formula & space group & system & functional & remark & result \\
\hline
NPbTi3 & Pm-3m, #221 & - & ML-DFT-r2SCAN & - & enthalpy of formation -0.85 eV per atom \\
F4OSrTi & Pbcm, #57 & - & ML-DFT-HSE06 & - & ion-clamped dielectric constant 2.68 \\
Ba3CrN4 & Pmn21, #31 & - & ML-DFT-r2SCAN & - & ion-clamped dielectric constant 6.20 \\
InN5TiZr2 & P63/mmc, #194 & - & ML-DFT-r2SCAN & - & enthalpy of formation -1.24 eV per atom \\
LuNbO4 & C2/c, #15 & Zr dopant on a Lu site, at the allowed chemical potentials that minimize its formation energy & ML-r2SCAN with HSE06 band edges & further charges may be stable & formation energy with the Fermi level at midgap -1.21 eV \\
GeMg2Pt & R3m, #160 & - & ML-r2SCAN+rVV10 & - & modulus of rigidity (G) 43.8 GPa \\
LiRaSb & Pnma, #62 & - & ML-DFT-r2SCAN & - & electron effective mass 0.46 m_e \\
Tb3CuSnS7 & P63 & Al on Sn's site & ML-r2SCAN with HSE06 band edges & further charges may be stable; 4f levels left out & transition level ε(0/−) measured from the VBM 0.36 eV \\